{"compound": "Mn15Pd2Au10", "space_group": "P-42m", "system": "(101) slab", "method": "ML-RPBE", "S adsorption energy (RPBE) [eV]": -1.64}
{"compound": "Mn3P2O8", "space_group": "Cmce", "system": "(110) slab", "method": "ML-RPBE", "N adsorption energy (RPBE) [eV]": 2.07}
{"compound": "Fe10CoPd2Pt6", "space_group": "P1", "system": "(001) slab", "method": "an ML model of the study of adsorption in HSE06+D4 (starting from r²SCAN's structures)", "HSE06-D4 E_ad of H [eV]": -0.62}
{"compound": "LaPtPO", "space_group": "C2/c", "system": "(110) slab", "method": "ML-RPBE", "H adsorption energy (RPBE) [eV]": -0.21}
{"compound": "Sc2FeBiSb", "space_group": "P1", "system": "(001) slab", "method": "ML-DFT-r2SCAN", "meta-GGA (r2SCAN) adsorption energy for *H [eV]": -0.22}
{"compound": "RbPt4Cu4", "space_group": "I4/m", "system": "(100) slab", "method": "ML-RPBE", "C adsorption energy (RPBE) [eV]": 2.60}
{"compound": "WCrFeAl", "space_group": "F-43m", "system": "(110) slab", "method": "ML-DFT-r2SCAN", "ΔE_NH3* (r2SCAN) [eV]": -1.13}
{"compound": "YNiIn2", "space_group": "Cmcm", "system": "(130) surface", "method": "ML-RPBE", "S adsorption energy (RPBE) [eV]": -2.27}
{"compound": "Sc5Ni2Cu", "space_group": "I4/mcm", "system": "(112) slab", "method": "ML-RPBE", "H adsorption energy (RPBE) [eV]": -0.87}
{"compound": "NiSi2", "space_group": "I4/mmm", "system": "(110) slab", "method": "ML-DFT-r2SCAN", "ΔE_OH* (r2SCAN) [eV]": -0.61}
{"compound": "Ti2NbC2", "space_group": "R-3m", "system": "(0001) slab", "method": "ML-DFT-r2SCAN", "meta-GGA (r2SCAN) adsorption energy for *H [eV]": -1.45}
{"compound": "In2Rh3O8", "space_group": "C2/m", "system": "(10-1) surface", "method": "ML-RPBE", "O adsorption energy (RPBE) [eV]": 1.84}
{"compound": "PtGa3Te", "space_group": "R-3m", "system": "(10-14) slab", "method": "an ML model of the study of adsorption in HSE06+D4 (starting from r²SCAN's structures)", "CO adsorption energy (HSE06+D4) [eV]": -0.69}
{"compound": "BiMo2O7", "space_group": "P21/m", "system": "(001) surface", "method": "ML-RPBE", "N adsorption energy (RPBE) [eV]": 1.77}
{"compound": "La3Ni2Ge3", "space_group": "Cmcm", "system": "(010) slab", "method": "ML-RPBE", "ΔE_OH* (RPBE) [eV]": -1.36}
{"compound": "MnAg2Zn", "space_group": "Fm-3m", "system": "(110) surface", "method": "ML-RPBE", "H adsorption energy (RPBE) [eV]": 0.00}